We used a machine-learned model to estimate what the named method would give for every value below; these are not calculations or measurements. Some random noise has been added.

The association energy (isolated defects minus complex) for neutral pair from neutral constituents obtained with ML-estimated hybrid DFT (HSE06) for Ru on Ce's site next to interstitial W in ceria (CeO2) (Fm-3m) is 4.4 eV.
[ML-estimated hybrid DFT (HSE06)] The binding energy E$_{b}$ (positive if bound) for neutral pair from neutral constituents for Sb incorporated on the O sublattice neighboring interstitial Au in alpha-quartz silica (P3$_{2}$21) is 0.9 eV.
With ML-estimated hybrid DFT (HSE06), the association energy (positive = bound) for neutral defects for the Zr interstitial neighboring the Mo interstitial in theta-Al2O3 is 1.5 eV.
For a pair made of a Ca-on-Sc substitution and a Se-on-O substitution in cubic Sc2O3, the ML-estimated hybrid DFT (HSE06) association energy for neutral defects (positive means attraction) is 0.49 eV.
We report the ML-estimated hybrid DFT (HSE06) pair binding energy (neutral defects, positive if bound) for a Mo–As defect pair (Mo<sub>Ti</sub>–As<sub>O</sub>) in anatase (TiO<sub>2</sub>) as 0.9 eV.
Method: ML-estimated hybrid DFT (HSE06); property: pair binding energy for neutral pair from neutral constituents (positive means attraction); structure: the B_i-P_F complex in cubic calcium fluoride; value: 6.1 eV.
The ML-estimated hybrid DFT (HSE06) value of the complex binding energy (neutral pair from neutral constituents, isolated defects minus complex) for the complex formed by substitutional silver on the titanium site and a carbon interstitial in tetragonal STO is about 2.7 eV.
For the sodium-scandium pair (Na_i–Sc_i) in θ-aluminum(III) oxide (#12), the ML-estimated hybrid DFT (HSE06) Eb (energy cost of separating the pair) for neutral pair from neutral constituents is -0.5 eV.
The ML-estimated hybrid DFT (HSE06) value of the binding energy (positive if they attract) (between neutral defects) for interstitial Co next to interstitial F in anatase TiO2 (I41/amd) is 3.03 eV.
[ML-estimated hybrid DFT (HSE06)] The complex binding energy for neutral defects (positive = bound) for a vacancy of Si next to Cr on Si's site in beta-Si3N4 (P63/m) is 2.5 eV.
The binding energy E_b (energy cost of separating the pair) for neutral pair from neutral constituents obtained with ML-estimated hybrid DFT (HSE06) for the complex formed by a copper interstitial defect and a silver interstitial defect (Cu_i–Ag_i) in monoclinic ordered Hf0.5Zr0.5O2 (Pc, no. 7, chemically ordered alloy) is 0.59 eV.
Q: What is the ML-estimated hybrid DFT (HSE06) pairing energy (neutral pair from neutral constituents, positive if bound) for antimony-site phosphorus adjacent to antimony-site nitrogen in zinc blende GaSb? A: 0.1 eV.
